CaLu2O4 (Fd-3m), at 300 K | ML-r2SCAN | lattice thermal conductivity κ_l in the absence of isotopic disorder: 15 W m⁻¹ K⁻¹
melt-quenched amorphous La-Ta-O (cation ratio La:Ta = 58:42) | ML-r2SCAN+rVV10 (remark: a learned potential made the glass) | energy of formation ΔE_f: -3.5 eV per atom
NiSe (R-3m) | ML-r2SCAN+rVV10 (remark: without LO-TO splitting) | highest-frequency Γ mode without LO–TO splitting: 275 cm-1
CdS2O3·2H2O (P21/c) | ML-HSE06 | electronic contribution to the dielectric constant: 2.8
C6H5BKN3 (P-1) | ML-r2SCAN+rVV10 | effective mass (holes): 13 m₀
Ir2Zn8C (P3) | ML-r2SCAN | predicted band gap: 0.0 eV
Fm-3m MgO(100) on P2/c LuTaO4(010) | ML-r2SCAN+rVV10 (remark: this method failed a lab check) | W_sep: 0.8 J/m^2
BaIrO3 (Pnma), (011) surface | ML-r2SCAN | workfunction: 3.2 eV
amorphous Si59Ni28W8Ta5 | ML-r2SCAN (remark: a learned potential made the glass) | energy of formation ΔE_f: -0.1 eV per atom
K2MgHfS4 (P2/m), N on S's site, in the growth that favours it most | ML-r2SCAN with HSE06 band edges (remark: further charges may be stable) | E_form (E_F at midgap): 1.5 eV
melt-quenched amorphous antimony-selenium-sulfur (16 at.% Sb, 43 at.% Se and 41 at.% S) | ML-r2SCAN with HSE06's shift (remark: a learned potential made the glass; this method failed a lab check) | predicted Tauc-plot optical bandgap: 1.5 eV
ZrSiTe/single-layer MoSSe (S side down) contact | ML-r2SCAN+rVV10 with HSE06 band edges (remark: this method failed a lab check) | barrier height Φ_Bn: 0.6 eV
AlZnMgSbN4 (Pc), (21-2)-oriented surface | ML-r2SCAN | IP: 5.0 eV
WO3 (Pbcm), Sn_W | an ML model of the study of a defect (r2SCAN, against HSE06's band edges, with one trapped carrier's self-interaction removed) (remark: further charges may be stable) | formation energy of the defect with the Fermi level at mid-gap, under growth conditions that favour it: 3.0 eV
CrNa3F4 (Pm-3m) | ML-HSE06 | predicted band gap: 0.0 eV
Tl3Te2 (P4mm) | ML-r2SCAN | formation enthalpy: -0.3 eV per atom
Ni5PdP (P21212) | ML-r2SCAN | shear elastic modulus: 65 GPa
TaC (100)/single-layer WSSe (S side down) contact | ML-r2SCAN+rVV10 | unrelaxed work of separation W_sep: 0.7 J/m^2
P-3m1 Pr2O2Se (0001) deposited on Fddd RuGa2 (001) | ML-r2SCAN+rVV10 with HSE06 band edges (remark: 4f levels left out) | E_v(Pr2O2Se) - E_v(RuGa2): -1.8 eV
melt-quenched amorphous Zn-Ge-La-O (cation ratio Zn:Ge:La = 58:35:7) | ML-r2SCAN (remark: a learned potential made the glass) | ε_s: 12
Pbcn Mo2C (101) deposited on I4/mmm K2CdH4 (001), lattice match 2 | ML-r2SCAN+rVV10 with HSE06 band edges (remark: this method failed a lab check) | barrier height Φ_Bn: 0.6 eV
AuBi6ScSr8O24 (Im-3m) | ML-HSE06 | predicted band gap: 0.0 eV
AcInO3 (Pnma) | ML-r2SCAN+rVV10, without spin-orbit coupling, over all directions | conduction-band effective mass: 0.4 m₀
Hf3Mn2Te21S14 (Immm) | ML-r2SCAN | bare plasma frequency ω_pl: 1.8 eV